ML-r²SCAN gives amorphous aluminum tantalum silicon oxide (Al$_{0.73}$Ta$_{0.16}$Si$_{0.11}$O$_{1.715}$) (remark: a learned potential made the glass) an estimated E$_{gap}$ (incl. tail states) of 3.97 eV.
ML-r²SCAN predicts that amorphous SiGaON (19.9 at.% Si, 19.1 at.% Ga, 46.4 at.% O and 14.7 at.% N) (remark: a learned potential made the glass) has an estimated E$_{gap}$ (incl. tail states) of 2.98 eV.
ML-r²SCAN+D3 predicts that amorphous As-Se-Si-S (33 at.% Se, 14 at.% Si and 6 at.% S, balance As) (remark: a learned potential made the glass) has an estimated gap without tail states of 1.72 eV.
ML-r²SCAN gives amorphous Si71Al23Y6 oxide (remark: a learned potential made the glass) an estimated E$_{gap}$ (incl. tail states) of 4.78 eV.